Fe2Au5P3 (Imm2) by ML-r²SCAN+rVV10 => ΔH_f -0.04 eV/atom
Ba2MnSe3(103) surface (Pnma) by ML-DFT-r2SCAN => surface energy 0.50 J/m²
amorphous Sc73Si22Ti5 oxide by ML-DFT-HSE06 (remark: a learned potential made the glass) => estimated energy gap including band tails 4.93 eV
ZrSiO4(100) with a Fe(110) overlayer by ML-r²SCAN+rVV10 with HSE06 band edges => n-type barrier height 1.98 eV
Ba6NiAg2 (Amm2), Ni and Ag on each other's sites, charge: 0 by ML-DFT-r2SCAN => ΔE for site exchange of a nearby atom pair 0.22 eV
P-B-Co glass (29 at.% B and 14 at.% Co, balance P) by ML-DFT-r2SCAN (remark: a learned potential made the glass) => volumetric mass density 4.24 g/cm^3
amorphous Ti75Hf25 oxide by ML-r²SCAN+rVV10 (remark: a learned potential made the glass) => volumetric mass density 5.44 g/cm^3
P-3m1 MgBr2(0001)/P3_121 AlAsO4(01-12) interface by ML-r²SCAN+rVV10 with HSE06 band edges => valence band offset E_v(MgBr2) − E_v(AlAsO4) 1.73 eV
P2_1/m TiS3(101)/Ia-3 Ga2S3(100) interface, lattice match 2 by ML-r²SCAN+rVV10 with HSE06 band edges => valence band offset E_v(TiS3) − E_v(Ga2S3) 0.93 eV
junction between PbHfO3 and NaSbO3 grown on La0.5Bi0.5ScO3(001) by an ML model of a dielectric-dependent hybrid+SOC (remark: this method failed a lab check) => valence band offset E_v(PbHfO3) − E_v(NaSbO3) 1.35 eV
LiPuMo2O8 (I-4) by ML-DFT-r2SCAN => hole effective mass m_p* 30.0 m_0
K2TbTcN4 (P2_1/m) by ML-DFT-r2SCAN => shear modulus 29.2 GPa
CuIrAsO6 (R-3m) by ML-DFT-r2SCAN => bulk modulus 142 GPa
1L-MoSe2 on a Ti3C2Cl2 electrode by ML-r²SCAN+rVV10 => rigid work of separation 0.28 J/m²
Si18.6Y16.2Al4.7O44.1N16.3 glass by ML-DFT-HSE06 (remark: a learned potential made the glass) => estimated energy gap including band tails 4.48 eV
amorphous SiO2/HfO2 with a mixed-oxide dipole layer (50% Cs, 50% Gd) by ML-DFT-r2SCAN (remark: a learned potential made the glass; this method failed a lab check; the HfO2 is largely crystalline) => threshold-voltage change (ΔV_TH) -1.185 V
ScHf3Ge8 (R3m) by ML-DFT-r2SCAN => shear modulus 72 GPa
LiAsSe (Pnma), temperature: 300 by ML-r²SCAN+rVV10 => lattice contribution to the thermal conductivity at room temperature (directional average, single isotope per element, r2SCAN + BTE) 3.21 W m⁻¹ K⁻¹
NdNiBN (P4/nmm) by ML-r²SCAN+rVV10 => bulk modulus 179 GPa
Ca2Zn(CS3)3 (P-3c1) by ML-DFT-r2SCAN => r2SCAN high-frequency relative permittivity 4.56
chalcopyrite Ga0.5Al0.5N, manganese at the gallium position (Mn(Ga)) by ML-r²SCAN with HSE06 band edges (remark: further charges may be stable) => (1+/0) donor level above the valence band 1.58 eV
RbKPdSe2 (P2_1/c) by ML-DFT-HSE06 => ΔH_f -1.01 eV/atom
LaNi3C (Cmmm) by ML-DFT-r2SCAN => electrical resistivity at 300 K 54 uOhm cm
Ga8VNb7O32(20-1) surface (Cm) by ML-DFT-r2SCAN => surface energy 0.73 J/m²
Ti6ZnPd (P4mm), neutral zinc vacancy (V(Zn)), zinc-rich environment by ML-DFT-r2SCAN => defect formation enthalpy ΔH_f 2.18 eV
ScCu2Ga on β-Ga2O3(010) by ML-r²SCAN with HSE06 band edges (remark: this method failed a lab check) => n-type barrier height 0.08 eV
Mg6B13C12N15 (Cc) by ML-DFT-r2SCAN => r2SCAN high-frequency relative permittivity 5.99
amorphous Nb0.6Hf0.4O2.3 deposited on 4H-SiC by ML-r²SCAN with hybrid band edges (remark: a learned potential made the glass; this method failed a lab check) => conduction band offset E_c(Nb0.6Hf0.4O2.3) − E_c(4H-SiC) -0.05 eV
Ta2Ni–Si(100) interface, with Te segregated at the interface by ML-r²SCAN with HSE06 band edges (remark: this method failed a lab check) => n-type barrier height 0.37 eV
Li2Mg3PuO6 (C2/m) by ML-DFT-r2SCAN => hole effective mass m_p* 10.9 m_0
Ta2WMn (Pmma) by ML-DFT-r2SCAN => estimated band gap 0.00 eV
Ti2O2F3 (Cc) by ML-DFT-HSE06 => high-frequency dielectric constant ε_∞ 4.03